Predictions of a model fitted to DFT for possibly hypothetical materials (not first-principles results)

[ML-DFT-r2SCAN] glassy B–La–Ti–O (22.1 at.% B, 10.9 at.% La, 5.8 at.% Ti and 61.2 at.% O) (remark: a learned potential made the glass): dielectric constant κ (static) = 12.6
[ML-DFT-r2SCAN] glassy Ba–Si–Ge–O (18.6 at.% Ba, 11.1 at.% Si, 9.9 at.% Ge and 60.5 at.% O) (remark: a learned potential made the glass): dielectric constant κ (static) = 10.8
[ML-DFT-r2SCAN] amorphous Zn54In25Si21 oxide (remark: a learned potential made the glass): dielectric constant κ (static) = 11.6
[ML-DFT-r2SCAN] amorphous Al42Hf39Ti19 oxide (remark: a learned potential made the glass): dielectric constant κ (static) = 16.0
[ML-DFT-r2SCAN] glassy GeTeSeS (atomic ratio Ge:Te:Se:S = 48:14:36:2) (remark: a learned potential made the glass): dielectric constant κ (static) = 22.5
[ML-DFT-r2SCAN] glassy PbSiAs (atomic ratio Pb:Si:As = 38:37:25) (remark: a learned potential made the glass): dielectric constant κ (static) = 22.5
[ML-DFT-r2SCAN] glassy In–Ga–Ta–O (17.4 at.% In, 14.7 at.% Ga, 5.7 at.% Ta and 62.3 at.% O) (remark: a learned potential made the glass): dielectric constant κ (static) = 15.1
[ML-DFT-r2SCAN] glassy Si–W–O–N (19 at.% Si, 14.9 at.% W, 33.1 at.% O and 33.1 at.% N) (remark: a learned potential made the glass): dielectric constant κ (static) = 10.6